Machine-learning estimates for known or invented materials

With ML-HSE06, we obtain for the (010) GdSn$_2$TaV$_8$O$_{28}$ surface [Pc] (from the bulk band edges) an ionization potential of 10.07 eV.

With ML-r2SCAN, we obtain for the (111) cuprite Cu$_2$O surface (from the bulk band edges) an ionization potential of 4.89 eV.

Calculations on the (110) face of AgTeO$_2$(SbO$_3$) [Pbcn] (from the bulk band edges) with ML-r2SCAN yield an ionization potential of 5.95 eV.

With ML-r2SCAN, we obtain for the (02-21) surface of Li2Tm2Mg2Si3O12 [R3] (from the bulk band edges) (remark: 4f levels left out) an ionization potential of 7.14 eV.